Read every value below as a machine-learned estimate of what the stated method would give, not as a calculation or measurement. Some random noise has been added.

The best-site segregation energy (interface minus semiconductor interior) obtained with ML-r2SCAN for Na at an interstitial site located at the SiGe (100)/Y2In boundary (remark: an idealized interface) is -0.1 eV.
We report the ML-r2SCAN segregation energy per dopant atom for one W atom in an interstitial position in the interfacial region of Ni2Ga3/Ge (100) (remark: an idealized interface) as -3.14 eV.
Based on ML-r2SCAN, the bulk-to-interface segregation energy for an extra Ag atom between lattice sites placed at the Zr5Ge3 (Mn5Si3 type)-on-Ge (111) interface (remark: an idealized interface) is estimated at -1.68 eV.
For a system consisting of the Au interstitial at an interface site in the Rh/Si (111) stack (remark: an idealized interface), the ML-r2SCAN segregation energy per atom (most stable interface position minus a position inside the semiconductor) is -3.1 eV.
Estimated best-site segregation energy for interstitial vanadium at the interface of TiSi2 on Ge (111) (remark: an idealized interface) (ML-r2SCAN): about -4.18 eV.
Note on Ca (fcc) on Si (100) with one Se atom in place of a host Si atom at the interface (remark: an idealized interface): interfacial dopant segregation energy with ML-r2SCAN is about -5.2 eV.
ML-r2SCAN | one Ru atom in an interstitial position located at the Si (110)/Mo3Si (A15) boundary (remark: an idealized interface) | dopant segregation energy (positive if the dopant prefers the semiconductor interior to every interface site) | -2.7 eV
The table lists the ML-r2SCAN best-site segregation energy for an interstitial C atom at the interface between TiPt3 and Si (110) (remark: an idealized interface) as -2.0 eV.
Modelling an interface between a-Y0.9Hf0.1O1.55 and SiGe3 (001) containing one Pd atom in an interstitial position (remark: an idealized interface; a learned potential made the glass) with ML-r2SCAN, one finds that the segregation energy (energy change on moving the dopant from inside the semiconductor to its most stable interface site) is -0.9 eV.
ML-r2SCAN predicts the interfacial segregation energy for an interstitial Cl atom at the interface of Si (111) with an overlayer of Zn (remark: an idealized interface) to be -3.7 eV.
As for an interstitial W atom placed at the RhSi-on-Si (110) interface (remark: an idealized interface), the segregation energy (final minus initial energy as the dopant leaves the semiconductor interior for the best interface site) with ML-r2SCAN comes out at -1.7 eV.
Property: dopant segregation energy (positive if the dopant prefers the semiconductor interior to every interface site); system: interstitial Ag sitting between the Ni2Si film and the SiGe (100) surface (remark: an idealized interface); ML-r2SCAN value: about -2.5 eV.
For a system consisting of P occupying one Si site at the boundary between Si (100) and a film of a-La0.8Si0.2O1.6 (remark: an idealized interface; a learned potential made the glass), the ML-r2SCAN energy of segregation (dopant at the optimal interface site minus dopant in the semiconductor) is -1.0 eV.
Turning to an interface between ZrGe2 (C49) and Si (100) containing interstitial Ti (remark: an idealized interface), the ML-r2SCAN best-site segregation energy (interface minus semiconductor interior) amounts to -1.4 eV.
For Zn occupying one Si site at the interface of Si (100) with an overlayer of a-Zr0.9Al0.1O1.95 (remark: an idealized interface; a learned potential made the glass), the segregation energy (energy change on moving the dopant from inside the semiconductor to its most stable interface site) at the ML-r2SCAN level of theory is about 0.20 eV.
The ML-r2SCAN functional places the interface segregation energy (referenced to the dopant inside the semiconductor, negative if the best interface site attracts it) for the LaGa2/Si (100) interface with Cl at an interstitial site (remark: an idealized interface) at -4.1 eV.
Within ML-r2SCAN, the bulk-to-interface transfer energy (dopant energy at the best interface site minus that in the semiconductor) for an interstitial C atom sitting between the Au3Cu (relaxed from COD 1510492) film and the Si (100) surface (remark: an idealized interface) comes to -1.3 eV.
Method: ML-r2SCAN; property: bulk-to-interface transfer energy (dopant energy at the best interface site minus that in the semiconductor); structure: an extra Al atom between lattice sites at the boundary between Si (111) and a film of YPb2 (remark: an idealized interface); value: -2.27 eV.
